The following values are all machine-learning estimates of the named functional's results, rather than calculations or measurements. Some random noise has been added.

The estimated r2SCAN number for the interfacial segregation energy (energy at the preferred interface site, taking the semiconductor interior as zero) of the Tm/SiGe(110) interface with interstitial Mo (remark: an idealized interface) is about -2.9 eV.
When Pt on a host lattice site paired with a substitutional B atom at nearest-neighbour distance in germanium (remark: all defects neutral) is treated with estimated HSE06, the defect-pair binding energy is -0.4 eV.
The entry for the Ta(110)/bixbyite-type Sc2O3(110) stack with an amount of Cl equivalent to 0.44 ML between the layers (remark: not checked against measurements) records the estimated r2SCAN relaxed separation work as 0.2 J/m2.
For an extra Al atom between lattice sites at the boundary between Si(110) and a film of HfW2 (relaxed from COD 1538989) (remark: an idealized interface), the estimated r2SCAN interface segregation energy is -2.2 eV.
If you need the work of separation after relaxation for a layer of Os(0001) on a substrate of ZrO2(101) (tetragonal zirconia structure) with H impurities at 2.2e14 cm⁻² sandwiched between them (remark: not checked against measurements), estimated r2SCAN gives 1.0 J/m².
The predicted bulk-to-interface segregation energy for interstitial Nb at the junction of Mo3Si (A15) and Si(110) (remark: an idealized interface), using estimated r2SCAN, is -2.1 eV.
Result for Li at an interstitial site at the interface between HfMo2 and Si(110) (remark: an idealized interface), estimated r2SCAN level, interfacial segregation energy (energy at the preferred interface site, taking the semiconductor interior as zero): -0.9 eV.
Question: For the Pb(001)-on-B-ended aluminium diboride-type NbB2(0001) interface carrying Mg at a coverage of 3/4 ML (remark: this method has passed no lab check, and failed one on pairs that react), what is the relaxed interfacial work of separation in estimated r2SCAN+rVV10? Answer: 1.4 J/m2.
For reference, the estimated HSE06 pair stabilization energy (energy saved by combining two neutral defects into a neutral complex) for Fe substituting for Si as a nearest neighbour of the W_i defect in silicon is 2.3 eV.
The entry for a pair of adjacent defects in 4H-SiC comprising an interstitial B atom and the Zn interstitial records the estimated HSE06 complex binding energy (sum of the two neutral formation energies minus that of the neutral pair) as about 0.5 eV.
For a vacancy with two Al and one Zn on neighbouring lattice sites in silicon, the total complex binding energy (summed formation energies of the neutral constituents minus that of the neutral cluster) expected from estimated HSE06 is 4.0 eV.
In estimated HSE06, the total vacancy-dopant binding energy associated with a complex of one vacancy and three Be and one P on adjoining lattice sites in silicon (remark: all defects neutral) is 6.0 eV.
With estimated r2SCAN, the best-site segregation energy for N on a host lattice site at the interface of Ge(111) with an overlayer of Ta2C (remark: an idealized interface) is -3.5 eV.
